# Approximate values from a learned model for real and hypothetical materials

According to ML-r2SCAN+rVV10, HfSe₃(101) grown on AgInS₂(110) (remark: this method failed a lab check) has a separation work of 0.37 J m-2. At the ML-r²SCAN level, K₃WO₃F₃ (R3) (absolute temperature 300 K) shows a phonon thermal conductivity of the isotopically pure crystal of 0.98 W m⁻¹ K⁻¹. At the ML-r²SCAN level, Mg5PtAg2 (C2/c) shows a plasma energy ħω_p of 5.80 eV. At the ML-r2SCAN with HSE06 band edges level, an YIn/Si(110) Schottky contact (remark: this method failed a lab check) shows an electron injection barrier of 0.39 eV. According to ML-HSE, CaHfGe₂O₇(021) (Cmcm) (from the bulk band edges) has a VBM depth below vacuum of 8.52 eV. At the ML-r²SCAN level, La₃Sc₂AlGa₂O₁₂ (Cm) shows an ε_∞ of 4.26. At the ML-r²SCAN level, Mo2N on SiGe(001) shows an interface energy per unit area of 1.07 J m-2. According to ML-r²SCAN, a TaN/β-Ga₂O₃(001) Schottky contact has an interface energy per unit area of -2.19 J m-2. According to ML-r²SCAN, Sr₄ScAlGePt₂ (Cmc2₁) has an estimated band gap of 0.00 eV. According to ML-HSE06 + spin-orbit coupling, the junction between SiGe (96.875% Ge) and SiSn (6.25% Sn), strained to Si₀.₅Ge₀.₅ (001) (remark: this method failed a lab check) has an E_c(Si₀.₉₃₇₅Sn₀.₀₆₂₅) - E_c(Si₀.₀₃₁₂₅Ge₀.₉₆₈₇₅) of -0.53 eV. At the ML-r2SCAN+rVV10 with HSE06 band edges level, Sb₂Se₃(100) on Bi₂MgO₆(110) shows an E_v(Sb₂Se₃) - E_v(Bi₂MgO₆) of 1.41 eV. According to ML-r²SCAN, Fe₈V(32̄1̄2) (R3̄) has an E_vac − E_F of 4.14 eV. According to ML-r2SCAN with HSE06 band edges, TaMoN on InP(110) (remark: this method failed a lab check) has an electron injection barrier of 0.27 eV. At the ML-LDA level, NiAgIn₂ (Imm2) shows a modulus of elasticity in shear of 38.2 GPa. According to ML-r2SCAN+rVV10 on a learned potential's paths, vacancy-mediated bromine self-diffusion in TbOBr (P4/nmm) (path: the easiest) has a diffusion barrier of 0.80 eV. According to ML-r2SCAN+rVV10, SiCd₃(H₂PO₃)₈·4H₂O (P1) has a B_0 of 29.8 GPa.